Surrogate-model predictions

ML-r²SCAN+rVV10 predicts that Fm-3m SnTe(110) on R-3m Ca2PI(10-14) has an ideal work of separation of 0.6 J/m^2. ML-r²SCAN+rVV10 gives an I4/mmm In(110)/R-3m PtCoO₂(0001) stack an ideal work of separation of 4.2 J/m^2.